These calculated values have been blurred a little, so none is exact

{"compound": "HfZrO4", "space_group": "Pc", "system": "Ta substituting for Hf as a nearest neighbour of the Sr-on-Hf substitution, an ordered alloy", "method": "approximate HSE06", "transition level above valence band (-2/-3) [eV]": 5.31}
{"compound": "β-Si3N4", "system": "P on Si's site next to Ti on Si's site", "method": "approximate HSE06", "complex binding energy with E_F at the valence band's top [eV]": 0}
{"compound": "cubic Y2O3", "space_group": "Ia-3", "system": "substitutional Ge on the Y site adjacent to O at an interstitial site", "method": "approximate HSE06", "charge-conserving binding energy for Ge_Y(+1) + O_i(0) → Ge_Y–O_i(+1) [eV]": 0.95}
{"compound": "polar orthorhombic HfO2", "system": "first-neighbour pair formed by Sc on the Hf sublattice and one Zr atom in place of a host Hf atom", "method": "approximate HSE06", "binding energy (positive if they attract) (Sc_Hf(0) + Zr_Hf(0) → Sc_Hf–Zr_Hf(0)) [eV]": 0.05}
{"compound": "monoclinic ZrO2", "system": "Zr monovacancy next to Hf substituting for Zr", "method": "approximate HSE06", "remark": "the host may rearrange around Hf_Zr–v_Zr(0); Hf_Zr–v_Zr can rearrange into a lower defect; the host may rearrange around v_Zr(0); v_Zr can rearrange into a lower defect", "neutral-state association energy [eV]": 0.15}
{"compound": "α-quartz SiO2", "system": "interstitial Cu atom with N substituting for O as its nearest neighbour", "method": "approximate HSE06", "charge-conserving binding energy for N_O(0) + Cu_i(+1) → N_O–Cu_i(+1) [eV]": 1.4}
{"compound": "WSe2", "system": "interstitial Cl atoms carrying total charge -1, bulk 2H", "method": "approximate r2SCAN", "remark": "r2SCAN's barrier changed by -0.29 eV from the smaller supercell to the larger, so it may not be converged in the cell's size", "energy barrier for diffusion (excluding formation) (within the (0 0 1) plane) [eV]": 1.63}
{"compound": "alpha-Al2O3", "space_group": "R-3c", "system": "nearest-neighbor pair of a Zr atom occupying an Al site and a F atom occupying an O site", "method": "approximate HSE06", "-1/-2 thermodynamic level below the CBM [eV]": 0.93}
{"compound": "wurtzite AlN", "system": "nearest-neighbor pair of substitutional magnesium on the aluminum sublattice and hafnium replacing an aluminum atom", "method": "approximate HSE06", "pair binding energy at total charge 0 [eV]": 0.4}
{"compound": "hexagonal La2O3", "system": "W on interstitial sites carrying total charge +6", "method": "approximate r2SCAN", "diffusion barrier (within the (0 0 1) plane) [eV]": 2.24}
{"compound": "ZnS", "space_group": "F-43m", "system": "diffusing N interstitials [+1], zinc-blende, unpaired electrons: 2", "method": "approximate r2SCAN", "remark": "If the spin changes on the way, to 0 unpaired electrons, the barrier in r2SCAN could be as low as 1.32 eV; If the spin changes on the way, to 0 unpaired electrons, the barrier in HSE06 could be as low as 1.35 eV; In r2SCAN, in the smaller cell, this record's own spin lies at only 1.59 eV at the highest saddle of the path with 0 unpaired electrons", "activation energy for migration (in all three dimensions) [eV]": 1.76}
{"compound": "germanium", "system": "interstitial Ar in the 0 charge state", "method": "approximate r2SCAN", "migration barrier (in all three dimensions) [eV]": 0.78}
{"compound": "GaSb-I", "system": "Be_Ga substitutional defect in the first coordination shell of Ga substituting for Sb", "method": "approximate HSE06", "remark": "Ga_Sb(0) may not be converged", "energy lowering upon pairing, Be_Ga(-1) + Ga_Sb(0) → Be_Ga–Ga_Sb(-1) [eV]": 0.82}
{"compound": "β-Ga2O3", "system": "nearest-neighbour configuration of one Li atom in place of a host Ga atom and substitutional S on the O site", "method": "approximate HSE06", "location of ε(0/-2) above the valence band edge [eV]": 2.72}
{"compound": "4H-SiC", "space_group": "P63mc", "system": "substitutional boron on the silicon sublattice next to germanium at a silicon site", "method": "approximate HSE06", "binding energy, neutral complex from neutral partners [eV]": -0.29}
{"compound": "hexagonal BN", "system": "complex of a boron atom occupying a nitrogen site and magnesium in place of one boron atom", "method": "approximate HSE06", "binding energy (positive if they attract) (B_N(0) + Mg_B(-1) → B_N–Mg_B(-1)) [eV]": 2.41}
{"compound": "SiGe, ordered as zinc blende (the real alloy is random)", "system": "Sb-on-Si substitution and B occupying one Ge site side by side", "method": "approximate HSE06", "neutral-state association energy [eV]": 1.56}
{"compound": "InGaZnO4", "space_group": "P2/m", "system": "complex of lithium on the zinc site and magnesium substituting for zinc, an ordered alloy", "method": "approximate HSE06", "ε(0/-1) − E_V [eV]": 0.87}
{"compound": "zinc-blende ZnTe", "system": "Cl on Te's site next to N on Te's site", "method": "approximate HSE06", "defect-pair binding energy for Cl_Te(+1) + N_Te(-1) → Cl_Te–N_Te(0) [eV]": 0.39}
{"compound": "wurtzite ZnO", "space_group": "P63mc", "system": "missing O atom beside Ga in place of one Zn atom", "method": "approximate HSE06", "pair binding energy at total charge +3 [eV]": -0.86}
{"compound": "diamond cubic Si", "space_group": "Fd-3m", "system": "Ge on Si's site next to a vacancy of Si", "method": "approximate HSE06", "thermodynamic charge transition level (+2/+1) from the valence band [eV]": -0.51}
{"compound": "ZnSe", "space_group": "F-43m", "system": "Be_Zn–V_Zn complex carrying total charge -2, zinc-blende", "method": "approximate r2SCAN", "migration barrier (in all three dimensions) [eV]": 2.04}
{"compound": "rutile GeO2", "system": "V_Ge vacancy paired with a H_i interstitial", "method": "approximate HSE06", "remark": "the host may rearrange around v_Ge–H_i(0); v_Ge–H_i can rearrange into a lower defect; v_Ge(0) can rearrange into a lower defect; the host may rearrange around v_Ge(0); v_Ge can rearrange into a lower defect", "neutral-state association energy [eV]": 4.46}
{"compound": "sinoite (Si2N2O)", "system": "vacancy of Si next to interstitial H", "method": "approximate HSE06", "remark": "the host may rearrange around v_Si(-2); v_Si can rearrange into a lower defect", "binding energy at E_F = mid-gap [eV]": 3.59}